Approximate values from a learned model for possibly hypothetical materials:

Task: estimate the ML-r2SCAN shifted to the HSE06 gap result for Sm₂As₄O₉ (P1̄, triclinic).
Answer: n(589 nm) 1.97

Q: What does ML-r2SCAN+rVV10 shifted to the HSE06 gap give for C₂₀K₁₅FAs₂O₂ (P1̄, triclinic)?
A: The n(589 nm) is 2.07.

Task: estimate the ML-r2SCAN shifted to the HSE06 gap result for CoCuMg₃₀O₃₂ (P4/mmm, tetragonal).
Answer: n(589 nm) 1.70

Q: What does ML-r2SCAN+rVV10 shifted to the HSE06 gap give for KCl5 (Cm)?
A: The n(589 nm) is 1.93.

Q: What does ML-r2SCAN shifted to the HSE06 gap give for LaInNb₂O₈ (I4̄m2, tetragonal)?
A: The n(589 nm) is 2.04.

Task: estimate the ML-r2SCAN+U shifted to the HSE06 gap result for Sc₃U₂O₁₀ (C2/m, monoclinic).
Answer: n(589 nm) 2.37

Task: estimate the ML-r2SCAN+rVV10 shifted to the HSE06 gap result for TlPbOI (C2/m, monoclinic).
Answer: n(589 nm) 2.75

Q: What does ML-r2SCAN shifted to the HSE06 gap give for Y₇O₆F₉ (C2, monoclinic)?
A: The n(589 nm) is 1.76.

Task: estimate the ML-r2SCAN+rVV10 shifted to the HSE06 gap result for K₂Rb₄IBr₅ (P1̄, triclinic).
Answer: n(589 nm) 1.64

Task: estimate the ML-r2SCAN shifted to the HSE06 gap result for BaCuZn(VO₄)₂ (P1̄, triclinic).
Answer: n(589 nm) 2.01

Q: What does ML-r2SCAN+rVV10 shifted to the HSE06 gap give for NaHoSe2 (R-3m)?
A: The n(589 nm) is 2.50.

Task: estimate the ML-r2SCAN shifted to the HSE06 gap result for Ca3As2 (C2/m).
Answer: n(589 nm) 3.16

Task: estimate the ML-r2SCAN+rVV10 shifted to the HSE06 gap result for CsTlSe₂Cl₅F₅ (P1̄, triclinic).
Answer: n(589 nm) 1.96

Task: estimate the ML-r2SCAN+rVV10 shifted to the HSE06 gap result for C₇H₁₀BrN₃O₃Cr (P1̄, triclinic).
Answer: n(589 nm) 1.86

Task: estimate the ML-r2SCAN shifted to the HSE06 gap result for MgSO₄ (Pmn2₁, orthorhombic).
Answer: n(589 nm) 1.60

Q: What does ML-r2SCAN shifted to the HSE06 gap give for FrRa₂Nb₃O₁₀ (P4/mmm, tetragonal)?
A: The n(589 nm) is 2.16.

Q: What does ML-r2SCAN shifted to the HSE06 gap give for NaRhS₂ (R3̄m, rhombohedral)?
A: The n(589 nm) is 3.45.

Task: estimate the ML-r2SCAN+U shifted to the HSE06 gap result for CsMn3AlO8 (Cm).
Answer: n(589 nm) 2.29

Q: What does ML-r2SCAN+rVV10 shifted to the HSE06 gap give for Sc₂SCl₃ (C2/m, monoclinic)?
A: The n(589 nm) is 2.07.

Q: What does ML-r2SCAN+rVV10 shifted to the HSE06 gap give for Cs₂KAsCl₆ (Fm3̄m, cubic)?
A: The n(589 nm) is 1.88.

Q: What does ML-r2SCAN shifted to the HSE06 gap give for Gd₂MgHfO₆ (P3, trigonal)?
A: The n(589 nm) is 1.98.

Task: estimate the ML-r2SCAN shifted to the HSE06 gap result for Hf₂Zn₄Re₃Br₃O₁₇ (P1, triclinic).
Answer: n(589 nm) 2.15

Task: estimate the ML-r2SCAN+U shifted to the HSE06 gap result for Mn₂Fe₃Te₅F₃₀ (P2₁, monoclinic).
Answer: n(589 nm) 1.64

Q: What does ML-r2SCAN+rVV10 shifted to the HSE06 gap give for Ga₂₄H₂₆N₈ (P1̄, triclinic)?
A: The n(589 nm) is 2.40.